Estimates, from a fitted model

Table. ML-estimated enthalpy of formation from the elements [eV/atom].
CuPbO3 (R-3c, No. 167): -0.9
Mg3W2O9: -2.7
Ba2EuLu2Se6: -2.2
CsGaF4: -3.1
Ni0.02Cr2.98Ga: -0.12
ZnTeO4: -1.4
Au2Ge: 0.00
Sm3SiBr3O5: -3.2
Br2O5: 0.03
VSb5O10: -1.7
TaGa2: -0.21
ScPr4Au: -0.35
Tb2PdAg2SeO7: -1.9
Ba2SeO (P4/nmm, No. 129): -2.6
LiPrAlFeF9: -3.5
InCl3: -1.4
ScZnGaS4 (R-3m, No. 166): -1.4
MgCr2: 0.12
Sm6NbSi2S12I7: -1.6
NaYbCl4: -2.4
Al4Zn2GaClO9: -2.8
SiN: -1.2
Li4ZnO3 (Cc, No. 9): -2.0
VInNi2: -0.15